Estimated by a model fitted to DFT

Within ML-r2SCAN, Be_Ge + V_Ge complex in charge state -6 in GeO2 (rutile) is found to have a migration enthalpy of 2.25 eV. Within ML-estimated HSE06, As on C's site next to interstitial Cl in 3C-SiC is found to have a binding energy (positive if they attract) (As_C(+1) + Cl_i(-1) → As_C–Cl_i(0)) of 0.55 eV. Within surrogate HSE06, a complex of Y occupying one Si site and Ga substituting for Si at nearest-neighbour separation in α-quartz SiO2 is found to have a binding energy (positive if they attract) (Ga_Si(-1) + Y_Si(-1) → Ga_Si–Y_Si(-2)) of -1.15 eV. The Ca_Hf-N_i complex in monoclinic HfO2 (P21/c) was studied in ML-predicted HSE06, where its energy lowering upon pairing, Ca_Hf(-2) + N_i(+1) → Ca_Hf–N_i(-1) equals 1.2 eV.